Machine-learning estimates, not calculations

formula; symmetry; system; theory; remark; result
wurtzite GaN; P63mc; F on N's site next to interstitial Li; ML-HSE; -; binding energy of the complex for neutral pair from neutral constituents (isolated defects minus complex) 0.44 eV
rutile germanium oxide; -; tin-magnesium pair (Sn_Ge–Mg_Ge); ML-HSE; -; binding energy of the complex for Mg_Ge^-1 + Sn_Ge^0 -> (Mg_Ge-Sn_Ge)^-1 (isolated defects minus complex) 0.09 eV
m-zirconium oxide; -; tin-antimony pair (Sn_Zr–Sb_Zr); estimated HSE; -; binding energy of the complex for Sb_Zr^+1 + Sn_Zr^0 -> (Sb_Zr-Sn_Zr)^+1 (isolated defects minus complex) 0.13 eV
monoclinic hafnium dioxide; P2_1/c; cobalt-tin pair (Co_i–Sn_Hf); ML-predicted HSE; -; binding energy of the complex for Sn_Hf^-2 + Co_i^-1 -> (Sn_Hf-Co_i)^-3 (isolated defects minus complex) 0.2 eV
calcium difluoride; Fm-3m; Pd_i diffusion, fluorite-type, q = +1; ML-HSE; -; migration barrier 1.78 eV
corundum (aluminium oxide); -; iron-niobium pair (Fe_i–Nb_Al); estimated HSE; -; binding energy of the complex for Nb_Al^0 + Fe_i^0 -> (Nb_Al-Fe_i)^0 (isolated defects minus complex) 1.01 eV
wurtzite AlN; P63mc; vacancy of Al next to interstitial N; estimated HSE; -; binding energy of the complex for neutral pair from neutral constituents (isolated defects minus complex) 4.38 eV
bromellite (beryllia); -; vacancy-calcium pair (V_O–Ca_Be); surrogate HSE; -; binding energy of the complex for Ca_Be^0 + V_O^-4 -> (Ca_Be-V_O)^-4 (isolated defects minus complex) 2.7 eV
indium sesquioxide; Ia-3; diffusion of the P_O-V_O complex, bixbyite, q = +1; ML-predicted HSE; -; migration barrier 2.34 eV
2H-tungsten(IV) selenide; -; iron-oxygen pair (Fe_i–O_Se); ML-HSE; -; binding energy of the complex for O_Se^0 + Fe_i^+1 -> (O_Se-Fe_i)^+1 (isolated defects minus complex) 0.08 eV
carbon; Fd-3m; tin-antimony pair (Sn_C–Sb_C); ML-predicted HSE; shallow levels aren't counted; (+1/+2) double donor level above the valence band 0.36 eV
germanium; -; nitrogen-arsenic pair (N_i–As_Ge); surrogate HSE; shallow levels aren't counted; (0/+1) donor level above the valence band 0.07 eV
HfSiO4; I41/amd; Ga on Si's site next to a vacancy of Hf; ML-HSE; shallow levels aren't counted; (-4/-3) transition level above the valence band 2.52 eV
α-quartz silicon dioxide; -; copper-copper pair (Cu_i–Cu_i); estimated HSE; shallow levels aren't counted; (-2/0) transition level above the valence band 7.12 eV
dicopper oxide; Pn-3m; Pd_i diffusion, cuprite, q = +3; ML-estimated r²SCAN; -; migration barrier 0.81 eV
ordered Hf0.5Zr0.5O2; Pc; vacancy-lanthanum pair (V_Hf–La_Hf), alloy with ordered site occupancy; ML-HSE; -; binding energy of the complex for neutral pair from neutral constituents (isolated defects minus complex) 1.22 eV
lanthanum(III) oxide; P-3m1; Si_i diffusion, hexagonal, q = -2; ML-r²SCAN; -; migration barrier 1.02 eV
magnesia; -; selenium-potassium pair (Se_O–K_Mg); ML-predicted HSE; shallow levels aren't counted; (+1/+2) double donor level below the conduction band 5.66 eV
bixbyite scandium(III) oxide; -; hydrogen-antimony pair (H_i–Sb_Sc); ML-estimated HSE; -; binding energy of the complex for Sb_Sc^0 + H_i^-1 -> (Sb_Sc-H_i)^-1 (isolated defects minus complex) 0.43 eV
strontium titanium oxide; I4/mcm; Al_i diffusion, tetragonal, q = +3; ML-r²SCAN; -; migration barrier 1.22 eV
gallium(III) arsenide; -; titanium-boron pair (Ti_Ga–B_Ga); ML-estimated HSE; shallow levels aren't counted; (0/+1) donor level above the valence band 0.61 eV
diamond cubic Si; Fd-3m; interstitial Co next to interstitial Cu; ML-HSE; -; binding energy of the complex for Co_i^0 + Cu_i^0 -> (Co_i-Cu_i)^0 (isolated defects minus complex) 0.64 eV
titania; I4_1/amd; Cu_i diffusion, anatase, q = +3; estimated r²SCAN; -; migration barrier 0.97 eV
cubic cerium(IV) oxide; -; silicon-magnesium pair (Si_Ce–Mg_Ce); ML-predicted HSE; -; binding energy of the complex for Mg_Ce^+1 + Si_Ce^+1 -> (Mg_Ce-Si_Ce)^+2 (isolated defects minus complex) 0.73 eV
3C-SiC; F-43m; vacancy of Si next to interstitial Cu; estimated HSE; shallow levels aren't counted; (-1/0) acceptor level above the valence band 1.84 eV
yttrium aluminum garnet; Ia-3d; Ru_i diffusion, garnet, q = 0; ML-estimated HSE; -; migration barrier 0.97 eV
cassiterite (stannic oxide); -; tellurium-aluminum pair (Te_O–Al_Sn); ML-estimated HSE; -; binding energy of the complex for Al_Sn^-1 + Te_O^+4 -> (Al_Sn-Te_O)^+3 (isolated defects minus complex) 3.16 eV
Y2O3; Ia-3; N migration by the interstitial mechanism, bixbyite, charge +1; surrogate r²SCAN; -; migration barrier 1.82 eV
zirconium orthosilicate; I4_1/amd; interstitial vanadium diffusion, zircon-type, q = +2; ML-estimated r²SCAN; -; migration barrier 0.55 eV